Properties predicted by machine learning for materials that may not exist (not first-principles results).

With ML-r²SCAN+rVV10 with HSE06 band edges, we obtain for TiAlN2 (001) (P4/mmm) [rock salt (100)]/RbHgF3 (100) (Pm-3m) (remark: this method failed a lab check) a Schottky barrier Φn of -0.1 eV.

Calculations on CoOS (P-4m2, no. 115) with ML-HSE06 with spin-orbit coupling where it matters, averaged at 300 K, over all directions yield an average effective mass of holes with the HSE06 hybrid functional of 0.9 m_0.

With ML-DFT (r2SCAN), we obtain for Na2Ti6Nb2N2O15 (Cm, no. 8) a clamped-ion permittivity ε∞ computed with the r2SCAN functional of 5.3.

Calculations on phosphorus incorporated on the sulfur sublattice in beta-CuSCN (P6_3mc, no. 186) with an ML model of the study of a defect (r²SCAN, against HSE06's band edges) (remark: further charges may be stable) yield a ΔEf of the defect at midgap under optimal growth conditions for its formation of 1.1 eV.

With ML-DFT (PBEsol), we obtain for a (021) slab of Y3GeN (Cmcm, no. 63) an E_vac − EF of 3.1 eV.

With ML-DFT (r2SCAN), we obtain for the (100) surface of W4Ga (I4/m) an E_vac − EF of 4.3 eV.

With ML-r²SCAN+U, we obtain for BaCeUO6 (P3m1) an estimated E_gap of 2.3 eV.

With ML-DFT (r2SCAN), we obtain for NbWTe3 (P21/m) an ωp of 1.9 eV.

Calculations on a-Al–Ge–Sc–O–N (22.8 at.% Al, 15.8 at.% Ge, 2 at.% Sc, 40.4 at.% O and 19 at.% N) with ML-hybrid DFT (HSE06) (remark: a learned potential made the glass) yield an estimated bandgap with tail states of 3.8 eV.

With ML-DFT (r2SCAN), we obtain for CaScGa4Si2Pd2 (P-6m2) a shear modulus G of 48 GPa.

With ML-r²SCAN+rVV10 with HSE06 band edges, we obtain for the MgBr2 (0001) (P-3m1)/SiC (110) (F-43m) interface a valence band offset of MgBr2 with respect to SiC of -1.7 eV.

With ML-DFT (r2SCAN), we obtain for Al and Ag on each other's sites in Ag2Al3 (P-3m1) (charge: 0) a formation energy of a close antisite pair of 0.5 eV.

With ML-r²SCAN+rVV10, we obtain for a (21-1) slab of C12H18N8O6 (P-1, no. 2) an ionization energy of 6.0 eV.

Calculations on magnesium incorporated on the scandium sublattice in ScNbO4 (Pnc2, no. 30) with ML-hybrid DFT (HSE06) (remark: further charges may be stable) yield a (0/−1) acceptor level above the valence band of 0.9 eV.

Calculations on LaRhO3 (Pnma) (temperature: 300) with ML-r²SCAN+rVV10 yield a directionally averaged lattice thermal conductivity κl at 300 K for a monoisotopic composition (Peierls–Boltzmann equation, r2SCAN) of 6 W/(m·K).

With ML-r²SCAN+U, we obtain for AuVO4 (P-1, no. 2) an E_form of -1.4 eV per atom.

Calculations on amorphous Ba0.6Ge0.4O1.2N0.13 on InAs with ML-r²SCAN with hybrid band edges (remark: a learned potential made the glass; this method failed a lab check) yield an electron tunneling barrier of 2.6 eV.

Calculations on single-layer HfS2 on a Ta (110) electrode with ML-r²SCAN+rVV10 yield a work of adhesion W_adh for rigid separation of 2.5 J m-2.

With ML-DFT (r2SCAN), we obtain for the (10-14) surface of Na2LaAtO6 (R-3) an ionization energy of 5.7 eV.

Calculations on MgMn3Cu2Pt3O12 (P2_1/c, no. 14) with ML-HSE06+D3 yield an estimated E_gap of 2.0 eV.

With ML-DFT (r2SCAN), we obtain for a dilute Te solute in Zr (P63/mmc) a solution enthalpy referenced to the pure solute element of -1.1 eV.

With ML-r²SCAN+rVV10, we obtain for LaTeF (P-6m2, no. 187) a shear modulus G of 41 GPa.

With an ML model of a dielectric-dependent hybrid with spin–orbit coupling, we obtain for the interface of KTaO3 with Ba0.5Pb0.5Hf0.25Ti0.75O3 on PrScO3(001) (remark: this method failed a lab check) a conduction band offset of Ba0.5Pb0.5Hf0.25Ti0.75O3 with respect to KTaO3 of -0.3 eV.

Calculations on Bi2MgTiO6 (C2/m) with ML-DFT (r2SCAN) yield a me* of 0.7 m_0.